Properties predicted by machine learning for known or invented materials (not simulated directly).

When HfPS2Sc (space group No. 156) is calculated with ML-r²SCAN, the static εr is 29.

We ran ML-r2SCAN+rVV10 on Pnma TiB(001) on R-3m B6O(10-11) (remark: this method failed a lab check) and found that its W_sep is 4.5 J m-2.

When Ga2GeO8Sr3 (space group No. 164) is calculated with ML-HSE, the estimated band-gap energy is 4.4 eV.

When a neutral Er vacancy in LiEr3Ag2 (space group Cmmm) (Er-rich) is calculated with ML-r²SCAN, the defect formation enthalpy ΔHf is 1.7 eV.

We ran ML-r2SCAN+rVV10 on monolayer MoSi2N4 on NiTe2 and found that its rigid work of separation is 0.3 J m-2.

We ran ML-r2SCAN+rVV10 with HSE06 band edges on I replacing Te in FGaTe (space group No. 58) (remark: further charges may be stable) and found that its ε(0/−) − Ev is 2.1 eV.

We ran ML-r²SCAN on a crystalline W3TaN4/amorphous Al2O3 gate stack, interfacial oxygen 4.5 nm⁻² (remark: a learned potential made the glass; this method failed a lab check) and found that its effective gate work function φm,eff is 5.0 eV.

We ran ML-r²SCAN on Ag6Cl2STe (space group No. 8) and found that its effective hole mass is 0.8 mₑ.

We ran an ML model of the study of a defect (r2SCAN, against HSE06's band edges) on N replacing S in Ag2ZnIn2S5 (silver zinc indium sulfide) (space group No. 8) (remark: further charges may be stable) and found that its ΔEf of the defect at midgap under optimal growth conditions for its formation is 2.9 eV.

When a Sr3Co/amorphous HfSiO4 gate stack is calculated with ML-r²SCAN (remark: a learned potential made the glass), the unrelaxed work of adhesion is 2.5 J m-2.

When AlCaO6SbSr (space group No. 7) is calculated with ML-r²SCAN, the modulus of rigidity is 103 GPa.

When a-Si29Se24S47 is calculated with an ML model of a learned potential, the dens. is 2.1 g/cc.

We ran ML-r2SCAN with hybrid band edges on amorphous Ti0.6Al0.4O1.31N0.33 on top of GaN (remark: a learned potential made the glass; this method failed a lab check) and found that its electron injection barrier is 0.7 eV.

When a Si0.03125Ge0.96875/Si0.1875Ge0.8125 heterostructure on In0.125Al0.875As(001) is calculated with ML-HSE06 + spin-orbit coupling (remark: this method failed a lab check), the ΔEv (Si0.03125Ge0.96875 relative to Si0.1875Ge0.8125) is 0.1 eV.

We ran ML-HSE on PbGdFeTiO6 (space group Pc) and found that its estimated band-gap energy is 2.9 eV.

When TiZn3 on F-terminated diamond(111) is calculated with ML-r²SCAN, the interface energy per unit area is -4.3 J m-2.